ML estimates (not first-principles results):

an ML model of a dielectric-dependent hybrid+SOC run on β-Al₁.₂₅In₀.₂₅Ga₀.₅O₃/β-(AlₓGa₁₋ₓ)₂O₃ (x = 0.125) grown on β-Al₀.₅In₀.₅GaO₃(2̄01) (remark: this method failed a lab check) finished: electron barrier from the first layer into the second = -0.61 eV
an ML model of a dielectric-dependent hybrid+SOC run on β-Al1.25Ga0.75O3/β-Al0.25In0.25Ga1.5O3 on β-Al0.5In0.5GaO3(001) (remark: this method failed a lab check) finished: electron barrier from the first layer into the second = -0.98 eV
an ML model of a dielectric-dependent hybrid+SOC run on β-(AlₓGa₁₋ₓ)₂O₃ (x = 0.375)/β-(AlₓGa₁₋ₓ)₂O₃ (x = 0.625) grown on β-Al₀.₅In₀.₂₅Ga₁.₂₅O₃(010) (remark: this method failed a lab check) finished: electron barrier from the first layer into the second = 0.51 eV
an ML model of a dielectric-dependent hybrid+SOC run on NaTaO₃/CaSnO₃ grown on NaNbO₃(001) (remark: this method failed a lab check) finished: electron barrier from the first layer into the second = 0.40 eV
an ML model of a dielectric-dependent hybrid+SOC run on KTaₓSb₁₋ₓO₃ (x = 0.5)/K₀.₅Na₀.₅Ta₀.₅Nb₀.₅O₃ grown on SrTiO₃(001) (remark: this method failed a lab check) finished: electron barrier from the first layer into the second = -1.48 eV
an ML model of a dielectric-dependent hybrid+SOC run on K0.5Ag0.5NbO3/KTa0.5Nb0.5O3 on NaNbO3(001) (remark: this method failed a lab check) finished: electron barrier from the first layer into the second = 0.17 eV
an ML model of a dielectric-dependent hybrid+SOC run on YₓBi₁₋ₓScO₃ (x = 0.5)/LaScO₃ grown on KTaO₃(001) (remark: this method failed a lab check) finished: electron barrier from the first layer into the second = 1.08 eV
an ML model of a dielectric-dependent hybrid+SOC run on KTa0.25Sb0.75O3/La0.5Y0.5ScO3 on KTaO3(001) (remark: this method failed a lab check) finished: electron barrier from the first layer into the second = 3.91 eV
an ML model of a dielectric-dependent hybrid+SOC run on KNbO₃/BaₓSr₁₋ₓHfO₃ (x = 0.5) grown on NaTaO₃(001) (remark: this method failed a lab check) finished: electron barrier from the first layer into the second = 2.77 eV
an ML model of a dielectric-dependent hybrid+SOC run on KTa0.75Nb0.25O3/LaGa0.5Sc0.5O3 on LaGa0.5Sc0.5O3(001) (remark: this method failed a lab check) finished: electron barrier from the first layer into the second = 3.16 eV
an ML model of a dielectric-dependent hybrid+SOC run on β-(InₓGa₁₋ₓ)₂O₃ (x = 0.125)/β-(AlₓGa₁₋ₓ)₂O₃ (x = 0.625) grown on β-AlIn₀.₂₅Ga₀.₇₅O₃(001) (remark: this method failed a lab check) finished: electron barrier from the first layer into the second = 1.31 eV
an ML model of a dielectric-dependent hybrid+SOC run on β-(InₓGa₁₋ₓ)₂O₃ (x = 0.125)/β-(AlₓGa₁₋ₓ)₂O₃ (x = 0.75) grown on β-Al₀.₂₅In₀.₂₅Ga₁.₅O₃(010) (remark: this method failed a lab check) finished: electron barrier from the first layer into the second = 1.62 eV
an ML model of a dielectric-dependent hybrid+SOC run on SrHfₓTi₁₋ₓO₃ (x = 0.5)/PbHfO₃ grown on LaScO₃(001) (remark: this method failed a lab check) finished: electron barrier from the first layer into the second = -0.25 eV
an ML model of a dielectric-dependent hybrid+SOC run on NaSbO3/Ba0.5Sr0.5Zr0.25Ti0.75O3 on LSAT(001) (remark: this method failed a lab check) finished: electron barrier from the first layer into the second = 0.99 eV
an ML model of a dielectric-dependent hybrid+SOC run on β-AlInₓGa₁₋ₓO₃ (x = 0.5)/β-Al₀.₅In₀.₂₅Ga₁.₂₅O₃ grown on β-AlIn₀.₅Ga₀.₅O₃(2̄01) (remark: this method failed a lab check) finished: electron barrier from the first layer into the second = -0.09 eV
an ML model of a dielectric-dependent hybrid+SOC run on SrₓCa₁₋ₓTiO₃ (x = 0.5)/BiAlO₃ grown on SrTiO₃(001) (remark: this method failed a lab check) finished: electron barrier from the first layer into the second = -0.41 eV
an ML model of a dielectric-dependent hybrid+SOC run on β-AlGaO₃/β-AlInₓGa₁₋ₓO₃ (x = 0.25) grown on β-Al₀.₂₅Ga₁.₇₅O₃(010) (remark: this method failed a lab check) finished: electron barrier from the first layer into the second = -0.50 eV
an ML model of a dielectric-dependent hybrid+SOC run on PbTiO₃/BaTiO₃ grown on SrHf₀.₅Sn₀.₅O₃(001) (remark: this method failed a lab check) finished: electron barrier from the first layer into the second = -0.01 eV
an ML model of a dielectric-dependent hybrid+SOC run on NaTaO₃/YInₓLu₁₋ₓO₃ (x = 0.75) grown on La₀.₅Y₀.₅GaO₃(001) (remark: this method failed a lab check) finished: electron barrier from the first layer into the second = 1.47 eV
an ML model of a dielectric-dependent hybrid+SOC run on LaInO3/Ba0.5Sr0.5TiO3 on BiScO3(001) (remark: this method failed a lab check) finished: electron barrier from the first layer into the second = -1.57 eV
an ML model of a dielectric-dependent hybrid+SOC run on Ba₀.₅Pb₀.₅Hf₀.₅Ti₀.₅O₃/BaHfₓSn₁₋ₓO₃ (x = 0.5) grown on BaSnO₃(001) (remark: this method failed a lab check) finished: electron barrier from the first layer into the second = 2.18 eV
an ML model of a dielectric-dependent hybrid+SOC run on β-Al₀.₅In₀.₂₅Ga₁.₂₅O₃/β-AlGaO₃ grown on β-Al₀.₅Ga₁.₅O₃(001) (remark: this method failed a lab check) finished: electron barrier from the first layer into the second = 0.77 eV
an ML model of a dielectric-dependent hybrid+SOC run on SrZrₓHf₁₋ₓO₃ (x = 0.75)/BaₓCa₁₋ₓZrO₃ (x = 0.5) grown on SrZr₀.₅Sn₀.₅O₃(001) (remark: this method failed a lab check) finished: electron barrier from the first layer into the second = -0.45 eV
an ML model of a dielectric-dependent hybrid+SOC run on LaLuO₃/Ba₀.₅Sr₀.₅Zr₀.₇₅Sn₀.₂₅O₃ grown on KTaO₃(001) (remark: this method failed a lab check) finished: electron barrier from the first layer into the second = -1.50 eV